Output of a DFT surrogate for known or invented materials (not first-principles results).

At the ML-r²SCAN level, Er5Si3 on α-Ga2O3(0001) shows an interfacial energy of -5.35 J m-2. At the ML-r²SCAN level, hexagonal PtTc3B5 [P-62c] shows a predicted energy band gap of 0.00 eV. At the ML-r2SCAN+rVV10 level, a (001) slab of tetragonal Rb2CuPSe2 [I-4m2] (from the bulk band edges) shows an IP of 2.37 eV. According to ML-r²SCAN, Sc2Pt9Ga [P4/mmm] has a shear elastic modulus of 87 GPa. According to ML-r²SCAN, orthorhombic SnRhCuSe4 [Imma] has a static k value of 17.9. At the ML-r2SCAN+U level, the neutral La vacancy in monoclinic CoMgLa3O6 [C2/c] (La-rich) shows a ΔEf of 5.83 eV. At the ML-r2SCAN+rVV10 level, PtInTe [Pbca] shows a B0 of 102 GPa. At the ML-r²SCAN level, hexagonal Co12P7 [P-6] shows a predicted energy band gap of 0.00 eV.